Rough figures, taken from calculations and perturbed at random

1. monoclinic HfO2 (space group P21/c), Si on Hf's site next to a vacancy of Hf: approximate HSE06 hybrid DFT (remark: the host may rearrange around Si_Hf–v_Hf(0); Si_Hf–v_Hf can rearrange into a lower defect) ε(0/3-) − E_v 2.04 eV